# Output of a DFT surrogate

We ran ML-r²SCAN on CaFeZn6 in P4/mmm, No. 123 and found that its estimated band gap is 0.00 eV.

When Ba2HfMgMo2O11 in P-1, No. 2 is calculated with ML-r²SCAN, the r2SCAN high-frequency relative permittivity is 3.56.

When C3H4CdIN3S in P21/c is calculated with ML-r2SCAN+rVV10, the electron effective mass m* is 3.7 m_e.

When an Y(0001)/Al2O3(100) (β-gallia type) stack is calculated with ML-r2SCAN+rVV10 with HSE06 band edges, the barrier height ΦBn is 1.43 eV.

We ran ML-HSE06 on Ta2TeO6 in P-31m and found that its electronic dielectric constant is 5.83.

We ran ML-r²SCAN on Ca3Mg11Ga6Sn3Rh2 in P3, No. 143 and found that its estimated band gap is 0.00 eV.

When Mg2AsO4 in Cc, No. 9 is calculated with ML-r²SCAN, the ΔEf is -2.27 eV/atom.

When the GaAs/amorphous Al0.9Y0.1O1.5 interface is calculated with ML-r2SCAN with hybrid band edges (remark: a learned potential made the glass; this method failed a lab check), the conduction-band offset ΔEc (barrier for electrons) is 2.20 eV.